At the ML-r²SCAN+U level, CrSb(PO4)2 [P21/m] shows an effective mass of electrons of 8.1 m₀.
According to ML-r²SCAN+rVV10, Sr8AsP3Cl4 [R-3] has an effective mass of electrons of 0.49 m₀.
At the ML-r²SCAN+rVV10 level, LiCa6PaGeSe10 [Imma] shows an effective mass of electrons of 9.9 m₀.
At the ML-r²SCAN+rVV10 level, Rb3La3US8 [R-3m] shows an effective mass of electrons of 4.8 m₀.
According to ML-r²SCAN+U, Mn2OF3 [Cmcm] has an effective mass of electrons of 1.36 m₀.
At the ML-r²SCAN+rVV10 level, YTlPIF14 [P-43n] shows an effective mass of electrons of 2.32 m₀.
According to ML-r²SCAN+rVV10, C19H13CoNO5 [C2/c] has an effective mass of electrons of 6.3 m₀.
At the ML-r2SCAN meta-GGA level, Na2CN2 [C2/m] shows an effective mass of electrons of 0.60 m₀.
At the ML-r²SCAN+rVV10 level, Sr2PtI2 [P-3m1] shows an effective mass of electrons of 0.67 m₀.
According to ML-r2SCAN meta-GGA, ZnMnY2O6 [R-3] has an effective mass of electrons of 2.22 m₀.
According to ML-r²SCAN+rVV10, Cs2HgGeTe4 [I-42m] has an effective mass of electrons of 0.37 m₀.
At the ML-r²SCAN+rVV10 level, Cs2CdS2 [Ibam] shows an effective mass of electrons of 0.32 m₀.